MnNbSi [P-62m] was studied in ML-r2SCAN, where its reflectance (λ = 450 nm) equals 49.7 %.
Ag14CdY3PmGe3 [Cm] was studied in ML-r2SCAN, where its reflectance (λ = 450 nm) equals 55.3 %.